Surrogate-model predictions

Q: What does ML-predicted hybrid DFT (HSE06) give for N_O-Ba_Zr in monoclinic ZrO2?
A: The binding energy (positive if they attract) (Ba_Zr(-2) + N_O(+2) → Ba_Zr–N_O(0)) is 1.82 eV.

Q: What does estimated hybrid DFT (HSE06) give for Be on In's site next to Cd on Zn's site in InGaZnO4 (P2/m) (an ordered alloy)?
A: The binding energy (positive if they attract) (Be_In(0) + Cd_Zn(0) → Be_In–Cd_Zn(0)) is 0.25 eV.

Q: What does ML-predicted hybrid DFT (HSE06) give for Cr_i-O_P in 3C-GaP?
A: The binding energy (positive if they attract) (between neutral defects) is 1.22 eV.

Task: estimate the ML-predicted hybrid DFT (HSE06) result for Ni_i-Li_i in bixbyite In2O3.
Answer: binding energy (positive if they attract) (Fermi level at mid-gap) -0.6 eV

Q: What does ML-predicted hybrid DFT (HSE06) give for F on O's site next to P on Si's site in HfSiO4 (I41/amd)?
A: The binding energy (positive if they attract) (between neutral defects) is 3.75 eV.

Task: estimate the ML-predicted hybrid DFT (HSE06) result for P_Hf-Fe_Hf in monoclinic HfO2.
Answer: binding energy (positive if they attract) (Fe_Hf(-2) + P_Hf(+1) → Fe_Hf–P_Hf(-1)) 0.9 eV

Q: What does surrogate hybrid DFT (HSE06) give for N_i-Si_Ca in cubic CaF2?
A: The binding energy (positive if they attract) (Si_Ca(+2) + N_i(-1) → Si_Ca–N_i(+1)) is 2.76 eV.

Q: What does surrogate hybrid DFT (HSE06) give for O_i-Cl_O in α-Al2O3 (R-3c)?
A: The binding energy (positive if they attract) (Fermi level at the conduction band's bottom) is 0.94 eV.

Q: What does ML-estimated hybrid DFT (HSE06) give for O_N-B_Al in wurtzite AlN (P6_3mc)?
A: The binding energy (positive if they attract) (B_Al(0) + O_N(-1) → B_Al–O_N(-1)) is 0.9 eV.

Q: What does estimated hybrid DFT (HSE06) give for Be_Sn-Be_Sn in tetragonal rutile SnO2?
A: The binding energy (positive if they attract) (Fermi level at mid-gap) is 1.12 eV.

Task: estimate the ML-estimated hybrid DFT (HSE06) result for Se_O-S_O in MgO (Fm-3m).
Answer: binding energy (positive if they attract) (Fermi level at mid-gap) 0.14 eV

Task: estimate the surrogate hybrid DFT (HSE06) result for S_Si-O_C in 4H-SiC.
Answer: binding energy (positive if they attract) (Fermi level at the conduction band's bottom) 2.4 eV

Q: What does ML-predicted hybrid DFT (HSE06) give for In on Ge's site next to interstitial Na in alpha-quartz GeO2 (P3121)?
A: The binding energy (positive if they attract) (In_Ge(-1) + Na_i(-1) → In_Ge–Na_i(-2)) is 0.29 eV.

Task: estimate the estimated hybrid DFT (HSE06) result for C on N's site next to Mg on B's site in h-BN (P63/mmc).
Answer: binding energy (positive if they attract) (C_N(-1) + Mg_B(-1) → C_N–Mg_B(-2)) -1.58 eV

Q: What does surrogate hybrid DFT (HSE06) give for Co_i-Be_i in cubic diamond (C)?
A: The binding energy (positive if they attract) (between neutral defects) is 1.34 eV.

Q: What does estimated hybrid DFT (HSE06) give for S_N-Cd_Si in β-Si3N4?
A: The binding energy (positive if they attract) (Cd_Si(-2) + S_N(-1) → Cd_Si–S_N(-3)) is -0.17 eV.

Q: What does estimated hybrid DFT (HSE06) give for La_Ga-B_Ga in wurtzite GaN (P6_3mc)?
A: The binding energy (positive if they attract) (B_Ga(0) + La_Ga(0) → B_Ga–La_Ga(0)) is 0.57 eV.

Task: estimate the surrogate hybrid DFT (HSE06) result for Cu_i-Re_Zn in sphalerite ZnTe.
Answer: binding energy (positive if they attract) (between neutral defects) 1.06 eV

Task: estimate the ML-estimated hybrid DFT (HSE06) result for Fe_i-Si_As in ZB GaAs.
Answer: binding energy (positive if they attract) (Fermi level at the conduction band's bottom) 0.15 eV

Task: estimate the estimated hybrid DFT (HSE06) result for Ge on B's site next to a vacancy of As in cubic BAs (F-43m).
Answer: binding energy (positive if they attract) (Fermi level at the conduction band's bottom) 2.37 eV

Q: What does estimated hybrid DFT (HSE06) give for Zn_Si-B_Si in zinc-blende SiGe (F-43m) (ordered alloy)?
A: The binding energy (positive if they attract) (B_Si(-1) + Zn_Si(0) + h⁺ → B_Si–Zn_Si(0)) is 0.17 eV.

Q: What does estimated hybrid DFT (HSE06) give for Y on Zr's site next to a vacancy of Zr in HfZrO4 (Pc) (an ordered alloy)?
A: The binding energy (positive if they attract) (Y_Zr(-1) + v_Zr(-1) → Y_Zr–v_Zr(-2)) is 0.1 eV.

Task: estimate the ML-hybrid DFT (HSE06) result for I_O-Ca_La in hexagonal La2O3.
Answer: binding energy (positive if they attract) (between neutral defects) 5.07 eV

Task: estimate the estimated hybrid DFT (HSE06) result for Zr_Ga-Br_Sb in zinc-blende GaSb (F-43m).
Answer: binding energy (positive if they attract) (Br_Sb(0) + Zr_Ga(+1) + 2 e⁻ → Br_Sb–Zr_Ga(-1)) 0.68 eV

Q: What does ML-estimated hybrid DFT (HSE06) give for Br_O-B_Si in low quartz (SiO2)?
A: The binding energy (positive if they attract) (Fermi level at mid-gap) is 2.66 eV.

Task: estimate the ML-hybrid DFT (HSE06) result for Sr_Si-As_Si in Si2N2O (Cmc2_1).
Answer: binding energy (positive if they attract) (As_Si(+1) + Sr_Si(-1) → As_Si–Sr_Si(0)) 1.32 eV

Task: estimate the ML-hybrid DFT (HSE06) result for Be_i-V_O in B4 ZnO.
Answer: binding energy (positive if they attract) (v_O(+2) + Be_i(+2) → v_O–Be_i(+4)) -1.54 eV

Q: What does ML-predicted hybrid DFT (HSE06) give for Li_Zn-Ga_Se in sphalerite ZnSe?
A: The binding energy (positive if they attract) (Ga_Se(0) + Li_Zn(-1) → Ga_Se–Li_Zn(-1)) is 0.17 eV.

Q: What does ML-estimated hybrid DFT (HSE06) give for Zr_Ga-Sr_Ga in β-Ga2O3?
A: The binding energy (positive if they attract) (Sr_Ga(-1) + Zr_Ga(+1) → Sr_Ga–Zr_Ga(0)) is 0.5 eV.

Task: estimate the ML-predicted hybrid DFT (HSE06) result for Fe_Y-C_Y in cubic Y2O3 (Ia-3).
Answer: binding energy (positive if they attract) (C_Y(+2) + Fe_Y(+1) → C_Y–Fe_Y(+3)) 0.55 eV

Q: What does ML-estimated hybrid DFT (HSE06) give for Mo_Sn-C_Sn in alpha-SnO?
A: The binding energy (positive if they attract) (between neutral defects) is 0.3 eV.

Task: estimate the ML-estimated hybrid DFT (HSE06) result for Ta_Ti-Ga_Ti in rutile TiO2 (P4_2/mnm).
Answer: binding energy (positive if they attract) (Ga_Ti(-1) + Ta_Ti(0) → Ga_Ti–Ta_Ti(-1)) 0.07 eV